1. MgCrAu14 in No. 123: ML-r2SCAN permittivity at 633 nm (ε1) -12.1
2. Mg2ZrSc2TiAu2 in No. 165: ML-r2SCAN permittivity at 633 nm (ε1) -2.4
3. La4GaGeS2 in No. 10: ML-r²SCAN+rVV10 permittivity at 633 nm (ε1) 1.9
4. Ba5GeP9Pd4 in No. 156: ML-r²SCAN+rVV10 permittivity at 633 nm (ε1) 7.4
5. Mg2Ir2Al in No. 127: ML-r2SCAN permittivity at 633 nm (ε1) 8.7
6. CeTh2B6C3 in No. 166: ML-r2SCAN permittivity at 633 nm (ε1) 3.3
7. Sr10Al5Zn7Au42 in No. 82: ML-r2SCAN permittivity at 633 nm (ε1) -11.5
8. CaMgGe4 in No. 71: ML-r2SCAN permittivity at 633 nm (ε1) 2.7
9. Ni3Rh4Ir in No. 12: ML-r2SCAN permittivity at 633 nm (ε1) -27.2
10. MgAg6Au in No. 123: ML-r2SCAN permittivity at 633 nm (ε1) -17.6
11. PaAuIn in P-6m2: ML-r2SCAN permittivity at 633 nm (ε1) -1.6
12. Ca2Ga in No. 189: ML-r2SCAN permittivity at 633 nm (ε1) -9.0
13. Yb2Sc2Al14RuPt8 in No. 10: ML-r2SCAN permittivity at 633 nm (ε1) -4.1
14. Ti4PdMn in No. 123: ML-r2SCAN permittivity at 633 nm (ε1) -2.0
15. Cu63Sb in Fm-3m: ML-r2SCAN permittivity at 633 nm (ε1) -10.6
16. ScZn9Ge24B3 in No. 12: ML-r2SCAN permittivity at 633 nm (ε1) 14.4